Estimates, from a fitted model

Columns: ML-estimated forbidden gap [eV]; ML-estimated modulus of elasticity [GPa]; ML-estimated thermal conductivity [W/(m K)]; ML-estimated formation energy [eV/atom]; ML-estimated static permittivity
Na1.8Li0.2SnC4O8 (C2/c, #15) = 3.6 41.9 2.16 -1.53 6.7
CeAsSe4 (Ibam, #72) = 1.4 40.7 1.09 -0.97 13
Cu1.62Ni0.38O = 2.3 38.6 4.13 -0.69 8
Al0.8CdGa0.2Cl4 = 4.3 17.0 0.73 -1.53 6.0
Li3Tl3In2Te9 = 0.72 27.2 0.58 -0.50 21
K2Zn3Si2S8 = 3.8 43.0 1.44 -1.14 8
K4PbI6 = 3.2 15.4 0.419 -1.35 7.8
CdTe0.94S0.06 = 1.5 38.4 2.66 -0.52 10
MgV3O6 = 0.9 183 5.1 -2.70 13
Cu2As1.84P0.16O7 = 3.0 93 3.59 -1.26 7.9
Nb2S2O9 = 3.4 77 3.70 -2.06 14
GaSe0.9Te0.1 = 2.0 48.3 7.4 -0.81 10
Ge0.95Si0.05O2 = 5.0 96 12.2 -2.00 7.8
Ca3H10AsI (Pnma, #62) = 3.4 45.8 1.67 -0.58 9
TbCr3S6 = 0.9 118 1.77 -1.28 19
Cd8Si3Zn6Te12S8 = 2.0 49.8 0.87 -0.59 11
Ba2ScTa0.9Bi0.1O6 = 3.9 247 4.51 -3.48 36
CdC2(SeN)2 = 3.6 19.0 1.95 0.22 7.0
Cs3Mg0.97Cd0.03H5 = 3.9 20.0 1.36 -0.33 9
Sr3Lu2Te6 = 1.8 51 1.10 -1.70 13
Na0.5Ge0.99Si0.01Pb1.75S4 = 2.1 40.2 0.61 -0.59 34
BrNO4 = 3.7 22.3 1.67 -0.08 5.6
BaNa2HfSe4 = 2.7 34.8 1.02 -1.66 12
CaHfSe3 = 1.5 75 1.31 -1.78 28